Estimates, from a fitted model

Columns: ML-estimated average volume per atom [Å³]; ML-estimated room-temperature thermal conductivity [W/(m K)]; ML-estimated linear thermal expansion coefficient [ppm/°C]
K₂Li₂SbSe₆Ta is 27.0 0.56 26
TiH4C2Cl4O2 is 16.12 1.6 25
La₃SnN₀.₉₃O₀.₀₀₈S₀.₀₃₂ (Pm3̄m) is 26.5 13 11
Mo2Nb6O19 is 12.65 2.5 4.5
YFeGe2S7 is 21.7 1.5 11
AlGa₂Yb₂ is 21.6 14 17
Cd₂Pd is 20.1 80 17
GaW₁₃ is 15.69 46 5.6
GaH₄Rb is 17.15 2.0 37
BaCoIn₂S₅ is 24.0 1.1 13
Ag₂S₃Si is 21.0 0.27 10
Cl₈Na₆V is 23.1 1.3 33
K2GaSi2 (P21/c) is 28.9 1.6 28
BaO₄SiSr is 14.83 1.9 14